Calculated results with some random noise added

approximate HSE gives the Mg–Si complex (Mg_Ga–Si_Ga) in zinc blende GaP a binding energy (positive if bound) for Mg_Ga[-] + Si_Ga[+] ⇌ (Mg_Ga–Si_Ga)[0] of 0.85 eV.
approximate HSE gives Bi on Ge's site next to Bi on Ge's site in diamond-cubic Ge (Fd-3m) a binding energy (positive if bound) for EF = Ev + Eg/2 of -0.52 eV.
approximate HSE predicts that the Si–Ti complex (Si_N–Ti_Si) in β-Si3N4 has a binding energy (positive if bound) for Si_N[+] + Ti_Si[0] ⇌ (Si_N–Ti_Si)[+] of 0.29 eV.
approximate HSE predicts that O on N's site next to O on N's site in wurtzite GaN (P63mc) has a binding energy (positive if bound) for p-type limit, EF = Ev of -0.86 eV.
approximate HSE predicts that Hf on La's site next to N on O's site in hexagonal La2O3 (P-3m1) has a binding energy (positive if bound) for Hf_La[-] + N_O[-] ⇌ (Hf_La–N_O)[2-] of 0.84 eV.
approximate HSE gives the N–Sr complex (N_O–Sr_Hf) in HfZrO4 (Pc) (an ordered alloy) a binding energy (positive if bound) for N_O[+] + Sr_Hf[2-] ⇌ (N_O–Sr_Hf)[-] of 0.86 eV.
approximate HSE gives the F–vacancy complex (F_O–V_Ge) in α-quartz GeO2 (remark: F_O–v_Ge(-3) may not be converged; F_O–v_Ge can rearrange into a lower defect; v_Ge(-4) may not be converged; v_Ge can rearrange into a lower defect) a binding energy (positive if bound) for n-type limit, EF = Ec of 1.83 eV.
approximate HSE predicts that Si on Al's site next to Ti on Al's site in alpha-Al2O3 (R-3c) (remark: some electrons of Si_Al(-2) may be the host's own) has a binding energy (positive if bound) for Si_Al[2-] + Ti_Al[-] ⇌ (Si_Al–Ti_Al)[3-] of 0.12 eV.
approximate HSE predicts that the Sn–vacancy complex (Sn_Ge–V_Ge) in zinc blende SiGe (an ordered alloy) (remark: Sn_Ge–v_Ge(-1) can rearrange into a lower defect; Sn_Ge(0) can rearrange into a lower defect; v_Ge(-1) can rearrange into a lower defect) has a binding energy (positive if bound) for Sn_Ge[0] + V_Ge[-] ⇌ (Sn_Ge–V_Ge)[-] of 0.19 eV.
approximate HSE gives the Li–Sc complex (Li_Al–Sc_Al) in wurtzite AlN a binding energy (positive if bound) for Li_Al[+] + Sc_Al[0] ⇌ (Li_Al–Sc_Al)[+] of 0.04 eV.
approximate HSE predicts that the C–O complex (C_N–O_N) in cubic BN has a binding energy (positive if bound) for C_N[-] + O_N[+] ⇌ (C_N–O_N)[0] of 1.21 eV.
approximate HSE predicts that the C–Ti complex (C_O–Ti_Zr) in monoclinic ZrO2 (remark: the host may rearrange around C_O–Ti_Zr(+6); C_O–Ti_Zr(+6) may not be converged; C_O(+6) may not be converged) has a binding energy (positive if bound) for C_O[6+] + Ti_Zr[0] ⇌ (C_O–Ti_Zr)[6+] of 1.45 eV.
approximate HSE predicts that the C–vacancy complex (C_S–V_S) in 2H-WS2 (P63/mmc) has a binding energy (positive if bound) for neutral pair from neutral constituents of 1.15 eV.
approximate HSE predicts that the Sc–F complex (Sc_Si–F_i) in 4H-SiC has a binding energy (positive if bound) for Sc_Si[-] + F_i[-] ⇌ (Sc_Si–F_i)[2-] of -0.03 eV.
approximate HSE predicts that the Mg–F complex (Mg_Si–F_i) in quartz (SiO2) (P3221) (remark: Mg_Si–F_i(+2) can rearrange into a lower defect; the host may rearrange around Mg_Si–F_i(+2); Mg_Si–F_i can rearrange into a lower defect; the host may rearrange around Mg_Si(+1); a lower state of Mg_Si(+1) may be missing; F_i(+1) can rearrange into a lower defect; F_i can rearrange into a lower defect) has a binding energy (positive if bound) for Mg_Si[+] + F_i[+] ⇌ (Mg_Si–F_i)[2+] of 1.03 eV.
approximate HSE gives the Si–Si complex (Si_In–Si_In) in zinc blende InP (F-43m) a binding energy (positive if bound) for neutral pair from neutral constituents of -0.42 eV.
approximate HSE predicts that the Hf–vacancy complex (Hf_Y–V_O) in bixbyite Y2O3 has a binding energy (positive if bound) for EF = Ev + Eg/2 of -0.42 eV.
approximate HSE gives the Sc–Ta complex (Sc_Hf–Ta_Hf) in monoclinic HfO2 (P21/c) a binding energy (positive if bound) for neutral pair from neutral constituents of 4.47 eV.
approximate HSE predicts that the Si–H complex (Si_Ga–H_i) in β-Ga2O3 has a binding energy (positive if bound) for neutral pair from neutral constituents of -0.17 eV.
approximate HSE gives the vacancy–F complex (V_Ca–F_i) in alpha-CaF2 (remark: the host may rearrange around v_Ca–F_i(+2); the host may rearrange around v_Ca(+1); a lower state of v_Ca(+1) may be missing; the host may rearrange around F_i(+1)) a binding energy (positive if bound) for V_Ca[+] + F_i[+] ⇌ (V_Ca–F_i)[2+] of 0.55 eV.
approximate HSE gives the N–Ta complex (N_O–Ta_Sn) in tetragonal rutile SnO2 a binding energy (positive if bound) for n-type limit, EF = Ec of 0.62 eV.
approximate HSE gives the Li–Zn complex (Li_Zn–Zn_Ga) in InGaZnO4 (P2/m) (an ordered alloy) a binding energy (positive if bound) for Li_Zn[-] + Zn_Ga[-] ⇌ (Li_Zn–Zn_Ga)[2-] of -0.65 eV.
approximate HSE predicts that the Si–Sn complex (Si_In–Sn_In) in bixbyite In2O3 has a binding energy (positive if bound) for neutral pair from neutral constituents of -0.08 eV.
approximate HSE gives the La–vacancy complex (La_Sr–V_O) in tetragonal SrTiO3 (remark: sensitive to the host's soft mode; the perfect host can distort, which the reference lacks) a binding energy (positive if bound) for neutral pair from neutral constituents of 0.07 eV.
approximate HSE gives the La–Y complex (La_Zr–Y_Zr) in zircon (ZrSiO4) a binding energy (positive if bound) for La_Zr[0] + Y_Zr[-] ⇌ (La_Zr–Y_Zr)[-] of -0.1 eV.
approximate HSE predicts that F on O's site next to a vacancy of Si in Si2N2O (Cmc21) (remark: the host may rearrange around F_O–v_Si(0); v_Si can rearrange into a lower defect) has a binding energy (positive if bound) for F_O[+] + V_Si[-] ⇌ (F_O–V_Si)[0] of 3.82 eV.
approximate HSE gives the Be–S complex (Be_C–S_C) in diamond (C) a binding energy (positive if bound) for n-type limit, EF = Ec of 2.13 eV.
approximate HSE gives the Ga–Sn complex (Ga_As–Sn_Ga) in zinc blende GaAs (F-43m) (remark: Ga_As–Sn_Ga(0) can rearrange into a lower defect) a binding energy (positive if bound) for neutral pair from neutral constituents of 1.79 eV.
approximate HSE predicts that the vacancy–H complex (V_Si–H_i) in diamond cubic Si has a binding energy (positive if bound) for V_Si[0] + H_i[+] ⇌ (V_Si–H_i)[+] of 2.1 eV.
approximate HSE predicts that F on O's site next to In on Zn's site in wurtzite ZnO (P63mc) has a binding energy (positive if bound) for F_O[+] + In_Zn[+] + 2 e⁻ ⇌ (F_O–In_Zn)[0] of -0.29 eV.
approximate HSE predicts that the F–Nb complex (F_O–Nb_Ti) in rutile TiO2 (remark: sensitive to the host's soft mode) has a binding energy (positive if bound) for neutral pair from neutral constituents of -0.16 eV.